Surrogate-model predictions

{"compound": "TaS3(10-2) with a Pb(110) overlayer", "method": "ML-estimated r2SCAN+rVV10", "interface separation energy [J/m^2]": 0.45}
{"compound": "LaOCl(001) with a HfTe2(0001) overlayer", "method": "ML-estimated r2SCAN+rVV10", "remark": "this method failed a lab check: work of separation", "interface separation energy [J/m^2]": 0.22}
{"compound": "CsF(100) with a hexagonal BN(0001) overlayer", "method": "ML-estimated r2SCAN+rVV10", "interface separation energy [J/m^2]": 0.22}
{"compound": "Mo2N(100) with a TaRu(111) overlayer", "method": "ML-estimated r2SCAN+rVV10", "interface separation energy [J/m^2]": 4.33}